# ML estimates for known or invented materials (not calculations)

When strontium tetraborate [Pmn2₁] is calculated with ML-r2SCAN, the effective mass of a hole (m*h) is 5 mₑ.

We ran ML-r2SCAN+rVV10 on NaPrTe₂ [R-3m] and found that its effective mass of a hole (m*h) is 0.7 mₑ.

We ran an ML model of a calculation of effective masses (r2SCAN on HSE06's structure, without spin-orbit coupling) on Ge₄Si₅O₁₈ [C2/c] and found that its average effective mass of holes is 9 mₑ.

When RbPuF₅ [P4/mmm] is calculated with ML-r2SCAN, the effective mass of a hole (m*h) is 18 mₑ.

When HgICl [C2] is calculated with ML-r2SCAN+U+rVV10, the effective mass of a hole (m*h) is 1.5 mₑ.

When Tl2HfFCl5 [I4mm] is calculated with ML-r2SCAN+rVV10, the effective mass of a hole (m*h) is 1.3 mₑ.

We ran ML-r2SCAN+U+rVV10 on K₂CuBr₄ [P4/mmm] and found that its effective mass of a hole (m*h) is 2.8 mₑ.

When MgBe8P6 [P2/c] is calculated with ML-HSE06+SOC, the effective mass of a hole (m*h) is 0.4 mₑ.

We ran ML-r2SCAN+rVV10 on N₁₇H₁₃FO₂ [P2₁] and found that its effective mass of a hole (m*h) is 20 mₑ.

We ran ML-r2SCAN+rVV10 on Hf₃Zr₃Sn₂S₁₆ [P-3m1] and found that its effective mass of a hole (m*h) is 1.0 mₑ.

When K₂PaCl₆ [P2₁/c] is calculated with ML-r2SCAN+rVV10, the effective mass of a hole (m*h) is 48 mₑ.

When β-K2SO4-type caesium tetrachlorozincate is calculated with ML-r2SCAN+rVV10, the effective mass of a hole (m*h) is 2.8 mₑ.

We ran ML-r2SCAN on CsSbO₃ [R-3] and found that its effective mass of a hole (m*h) is 8 mₑ.

We ran ML-r2SCAN+rVV10 on C₆H₇BrClB [P-1] and found that its effective mass of a hole (m*h) is 6 mₑ.

When CsAgSiAs₂ [Cmme] is calculated with ML-r2SCAN+rVV10, the effective mass of a hole (m*h) is 0.5 mₑ.

When Cu2CrO3Br [P21/c] is calculated with ML-r2SCAN, the effective mass of a hole (m*h) is 4 mₑ.